Machine-learning estimates for real and hypothetical materials

Q: What does ML-r²SCAN+U give for As1 N1 Ni3 O8 [R3m]?
A: The bulk modulus is 118 GPa.

Task: estimate the ML-r²SCAN+U result for Bi2Cu2O5 [P-1].
Answer: modulus of rigidity (G) 31.4 GPa